{"formula": "Rb6HfV2SO13", "sg": "#1", "xc": "ML-DFT (r2SCAN)", "maximum clamped-film piezoelectric constant e31,f [C/m²]": 0.293}
{"formula": "Ga4Se3P", "sg": "#186", "xc": "ML-r²SCAN+rVV10 and r²SCAN", "maximum clamped-film piezoelectric constant e31,f [C/m²]": 0.0270}
{"formula": "Ga2Se2S", "sg": "#160", "xc": "ML-r²SCAN+rVV10 and r²SCAN", "maximum clamped-film piezoelectric constant e31,f [C/m²]": 0.172}
{"formula": "yttrium nickel gallium sulfide Y3NiGaS7", "sg": "#173", "xc": "ML-r²SCAN and HSE06", "maximum clamped-film piezoelectric constant e31,f [C/m²]": 0.39}
{"formula": "Ag2SnGeS4", "sg": "#31", "xc": "ML-DFT (r2SCAN)", "maximum clamped-film piezoelectric constant e31,f [C/m²]": 0.49}
{"formula": "magnesium gallium telluride Mg3Ga2Te6", "sg": "#146", "xc": "ML-DFT (r2SCAN)", "maximum clamped-film piezoelectric constant e31,f [C/m²]": 0.132}
{"formula": "Ga2SeS2", "sg": "#109", "xc": "ML-r²SCAN+rVV10 and r²SCAN", "maximum clamped-film piezoelectric constant e31,f [C/m²]": 0.116}
{"formula": "Cs8Na12W5Se20S5", "sg": "#115", "xc": "ML-r²SCAN+rVV10 and PBEsol+U", "maximum clamped-film piezoelectric constant e31,f [C/m²]": 0.067}
{"formula": "HfH5C2PO3", "sg": "#115", "xc": "ML-r²SCAN+rVV10 and r²SCAN", "maximum clamped-film piezoelectric constant e31,f [C/m²]": 0.131}
{"formula": "strontium gallium oxide Sr2Ga2O5", "sg": "#46", "xc": "ML-DFT (r2SCAN)", "maximum clamped-film piezoelectric constant e31,f [C/m²]": 1.06}
{"formula": "Sc2CrS9O", "sg": "Pmm2", "xc": "ML-r²SCAN+rVV10 and r²SCAN", "maximum clamped-film piezoelectric constant e31,f [C/m²]": 0.279}
{"formula": "Ag2ScBSe4", "sg": "#82", "xc": "ML-r²SCAN+rVV10 and r²SCAN", "maximum clamped-film piezoelectric constant e31,f [C/m²]": 0.49}
{"formula": "FeCr2TeS3", "sg": "Cm", "xc": "ML-r²SCAN+U and HSE06", "maximum clamped-film piezoelectric constant e31,f [C/m²]": 0.281}
{"formula": "Zn2VOF6", "sg": "#9", "xc": "ML-r²SCAN+U and HSE06", "maximum clamped-film piezoelectric constant e31,f [C/m²]": 0.50}
{"formula": "Ag2ZnAsTe2S2", "sg": "#81", "xc": "ML-DFT (r2SCAN)", "maximum clamped-film piezoelectric constant e31,f [C/m²]": 0.254}
{"formula": "Ag4BeGe2S7", "sg": "Cc", "xc": "ML-DFT (r2SCAN)", "maximum clamped-film piezoelectric constant e31,f [C/m²]": 0.40}
{"formula": "Ba5Te2SeS2", "sg": "#79", "xc": "ML-r²SCAN+rVV10 and r²SCAN", "maximum clamped-film piezoelectric constant e31,f [C/m²]": 0.072}
{"formula": "K4Fe3P3O12Cl", "sg": "#218", "xc": "ML-DFT (r2SCAN)", "maximum clamped-film piezoelectric constant e31,f [C/m²]": 0.163}
{"formula": "ZrW2O8 (zirconium tungstate)", "sg": "#31", "xc": "ML-DFT (r2SCAN)", "maximum clamped-film piezoelectric constant e31,f [C/m²]": 0.49}
{"formula": "ZnPo (zinc polonide)", "sg": "#186", "xc": "ML-r²SCAN+rVV10 and r²SCAN", "maximum clamped-film piezoelectric constant e31,f [C/m²]": 0.066}
{"formula": "CuMg2GaS4", "sg": "I-42m", "xc": "ML-DFT (r2SCAN)", "maximum clamped-film piezoelectric constant e31,f [C/m²]": 0.283}
{"formula": "magnesium vanadium oxide Mg4V2O9", "sg": "#4", "xc": "ML-DFT (r2SCAN)", "maximum clamped-film piezoelectric constant e31,f [C/m²]": 0.90}
{"formula": "Sr2HgP2", "sg": "Cmc21", "xc": "ML-r²SCAN+rVV10 and r²SCAN", "maximum clamped-film piezoelectric constant e31,f [C/m²]": 0.92}
{"formula": "aluminum tin fluoride AlSnF7", "sg": "#4", "xc": "ML-DFT (r2SCAN)", "maximum clamped-film piezoelectric constant e31,f [C/m²]": 0.282}